Machine-learning estimates, not calculations

- I4/mcm Ta5Si3(110) on Fm-3m K2SiF6(110): estimated r2SCAN+rVV10 (remark: this method failed a lab check: work of separation) work of separation 0.44 J/m^2
- W₂C(111)/HfSiS(001) stack: estimated r2SCAN+rVV10 work of separation 2.02 J/m^2
- P-31m CaSb2O6(10-12) on P42/nmc HfO2(001): estimated r2SCAN+rVV10 work of separation 1.63 J/m^2
- film of Rh(111) on SnO₂(101): estimated r2SCAN+rVV10 (remark: this method failed a lab check: a work of adhesion's change between two substrates) work of separation 2.02 J/m^2
- P42/mnm ZnF2(100) on I4/mmm Cs2HgO2(110): estimated r2SCAN+rVV10 work of separation 0.47 J/m^2
- Ta₂Si(101)/CuGaS₂(101) stack: estimated r2SCAN+rVV10 (remark: this method failed a lab check: work of separation) work of separation 2.01 J/m^2
- SrIn₂P₂(0001)/Al₄C₃(0001) stack: estimated r2SCAN+rVV10 work of separation 0.78 J/m^2
- Ibam SiSe2(010) on P-4m2 InGaAs2(100) [zincblende (110)]: estimated r2SCAN+rVV10 work of separation 0.21 J/m^2
- K₂Se(111)/Mg₂Sn(110) stack: estimated r2SCAN+rVV10 work of separation 0.4 J/m^2
- YZn(110)/RuAl(100) stack: estimated r2SCAN+rVV10 work of separation 4.97 J/m^2
- Y₅Ge₃(0001)/Au(100) stack: estimated r2SCAN+rVV10 work of separation 3.45 J/m^2
- film of Bi(0001) on BeAl₂O₄(100): estimated r2SCAN+rVV10 (remark: this method failed a lab check: a work of adhesion's change between two substrates) work of separation 0.56 J/m^2